Surrogate-model predictions

ML-estimated HSE06 gives an extra, interstitial K atom beside a Fe interstitial in diamond cubic Si (Fd-3m) an energy gain upon Fe_i(+1) + K_i(+1) → Fe_i–K_i(+2) of -0.2 eV.
surrogate HSE06 gives Re in place of one In atom paired with S substituting for O in InGaZnO4 (P2/m) (an ordered alloy) a binding energy (positive if they attract) (Re_In(+4) + S_O(+2) → Re_In–S_O(+6)) of -1.52 eV.
ML-predicted HSE06 predicts that Te in place of one O atom paired with a Cr interstitial in polar orthorhombic HfO2 has a binding energy (positive if they attract) (Te_O(+2) + Cr_i(+4) → Te_O–Cr_i(+6)) of -0.74 eV.
ML-HSE06 gives the 1NN complex of substitutional Te on the As site with substitutional La on the Al site in zinc-blende AlAs a complex binding energy with E_F at the conduction band's bottom of 0.07 eV.
ML-estimated HSE06 predicts that Bi on the Ge sublattice and a single Te atom replacing Ge side by side in diamond-cubic Ge (Fd-3m) has a binding energy with pair and constituents neutral of 0.33 eV.
ML-HSE06 predicts that Ti on Ga's site next to interstitial Cl in β-Ga2O3 has a pair binding energy (Ti_Ga(+1) + Cl_i(+1) → Ti_Ga–Cl_i(+2)) of -0.21 eV.
ML-HSE06 gives a single S atom replacing O and a single Mn atom replacing Zr on neighbouring sites in Hf0.5Zr0.5O2 in hafnia's polar orthorhombic form, with Hf and Zr in alternate (001) planes a binding energy at E_F = the conduction band's bottom of 0.85 eV.
surrogate HSE06 gives a complex of Ba occupying one Zr site and Sr occupying one Zr site at nearest-neighbour separation in monoclinic ZrO2 an energy lowering upon pairing, Ba_Zr(-2) + Sr_Zr(-2) → Ba_Zr–Sr_Zr(-4) of -0.33 eV.
estimated HSE06 predicts that the Ga_Zn-O_Zn complex in wurtzite ZnO has a binding energy with the Fermi level at the valence band's top of -0.62 eV.
surrogate HSE06 gives the nearest-neighbour pair of O at a site normally held by C and Mn substituting for Si in 3C-SiC a neutral complex dissociation energy of 2.63 eV.
ML-HSE06 gives the S_C-K_i pair in diamond a binding energy for S_C(0) + K_i(+1) → S_C–K_i(+1) of 0.78 eV.
ML-predicted HSE06 gives Na on Mg's site next to Nb on Mg's site in MgO (Fm-3m) a binding energy with pair and constituents neutral of 5.59 eV.